* Fr4MnCl6 in I4/mmm, no. 139: ML-r²SCAN+U mh 8.8 m0
* Ge0.875Si0.125/Ge0.0625Si0.9375 heterojunction, coherently strained to (001)-oriented Si0.71875Ge0.28125: ML-HSE06+SOC (remark: this method failed a lab check) conduction band offset Ec(second layer) − Ec(first layer) -0.46 eV
* Rh6ZnAl5 in Immm, no. 71: ML-r²SCAN free-carrier plasma frequency 4.73 eV
* Cs2KScAs2 in Ibam, no. 72: ML-r²SCAN+rVV10 mh 0.96 m0